Surrogate-model predictions

AlAs (F-43m), +2 state of the interstitial Pd atom, zinc-blende by estimated r2SCAN -> rate-limiting migration barrier 0.71 eV
In2O3, W on interstitial sites carrying total charge +4, bixbyite by ML-HSE06 -> kinetic barrier to long-range diffusion 1.74 eV
CdTe, interstitial Co atoms carrying total charge -1, zinc-blende by estimated r2SCAN -> hopping barrier for long-range diffusion 0.53 eV
Al2O3 (C2/m), +1 state of interstitially diffusing Sc, θ-phase by ML-HSE06 -> diffusion barrier 1.02 eV
bixbyite Sc2O3, Mo(Sc) diffusing via V(Sc) carrying total charge 0 by ML-estimated r2SCAN -> hopping barrier for long-range diffusion 3.29 eV
Co (P63/mmc), vacancy-assisted Sr on Co sites (with V_Co), hcp by estimated r2SCAN -> long-range migration barrier 1.47 eV
Si (Fd-3m), C migration by the interstitial mechanism, diamond-cubic, charge +2 by ML-predicted HSE06 -> rate-limiting migration barrier 0.87 eV
ZrO2, diffusing Ta interstitials in the +5 charge state, tetragonal by estimated r2SCAN -> migration barrier 2.6 eV
YOF, Ta_Y bound to a nearest-neighbour Y vacancy carrying total charge -1, rhombohedral by ML-HSE06 -> migration energy 3.43 eV
LiTaO3 (R3c), migration of interstitial As, rhombohedral, charge +1 by ML-predicted r2SCAN -> migration barrier 0.96 eV
SiC (F-43m), In migration by the vacancy mechanism, 3C, on C's site, paired with a vacancy of C, charge +1 by ML-HSE06 -> long-range migration barrier 7.04 eV
AlN, Sr_Al with a neighbouring V_Al in charge state -4, wurtzite by ML-HSE06 -> kinetic barrier to long-range diffusion 2.92 eV
BeO (P63mc), Ga_i with charge 0, wurtzite by ML-estimated r2SCAN -> migration barrier 0.93 eV
SnO2, I substituting O and migrating via a O vacancy, q = +1, rutile by ML-predicted r2SCAN -> kinetic barrier to long-range diffusion 3.18 eV
InGaZnO4 (P2/m), Ar migration by the interstitial mechanism, ordered crystalline, charge 0 by estimated HSE06 -> diffusion barrier 0.96 eV
α-quartz SiO2, Br atom at an interstitial site carrying total charge +1 by ML-predicted HSE06 -> activation energy for migration 0.57 eV